formula  space group  system  theory  close anti-site pair energy [eV]
PrFeB4  I4/mmm, no. 139  Pr–B antisite pair, charge: 0  ML-r2SCAN  7.9
CsRb2IrH6  Fm-3m, no. 225  Ir–H antisite pair, charge: 0  ML-r2SCAN  4.0
MgGa2O4 (magnesium gallium oxide)  Fd-3m, no. 227  Mg–Ga antisite pair, charge: 0  ML-r2SCAN+U  0.6
Sr2CaZn  P4/mmm, no. 123  Ca–Sr antisite pair, charge: 0  ML-r2SCAN  0.0
Zr2B2Ga  P42/mnm, no. 136  B–Ga antisite pair, charge: 0  ML-r2SCAN  3.5
perovskite lanthanum vanadium trioxide  Pnma, no. 62  V–La antisite pair, charge: 0  ML-r2SCAN+U  4.2
Cd2VGa  Fm-3m, no. 225  Cd–V antisite pair, charge: 0  ML-r2SCAN  0.6
LiTbP4O12 (lithium terbium polyphosphate)  C2/c, no. 15  Li–Tb antisite pair, charge: 0  ML-r2SCAN+U  1.8
Ta4Al23  P63/mmc, no. 194  Al–Ta antisite pair, charge: 0  ML-r2SCAN  1.4
AuSn  P63/mmc  Au and Sn on each other's sites, charge: 0  ML-r2SCAN  1.3
La2CoRhGe4  Amm2, no. 38  Ge–Rh antisite pair, charge: 0  ML-r2SCAN  0.7
Y2ZnGa5  Pnnm, no. 58  Y–Ga antisite pair, charge: 0  ML-r2SCAN  2.7
ScIr3H  Pm-3m  Sc and H on each other's sites, charge: 0  ML-r2SCAN  2.5
Sc2Pt  I4/mmm  Pt and Sc on each other's sites, charge: 0  ML-r2SCAN  2.7
CuSn  P63/mmc, no. 194  Cu–Sn antisite pair, charge: 0  ML-r2SCAN  2.0
Cs2SrNb2O7  C2/m  Sr and Cs on each other's sites, charge: 0  ML-r2SCAN  1.3